Ca3SnPbO5 [R3m] by ML-PBE0 => formation energy per atom -2.29 eV/atom
orthorhombic B12 Hf6 Ru5 Y10 [Pbam, #55] by ML-r2SCAN meta-GGA => formation energy per atom -0.61 eV/atom
cubic K5 Pb24 [I-43m, #217] by ML-r2SCAN meta-GGA => formation energy per atom -0.13 eV/atom
orthorhombic nickel tellurite (NiTeO3) [Pnma, #62] by ML-r2SCAN+U => formation energy per atom -1.17 eV/atom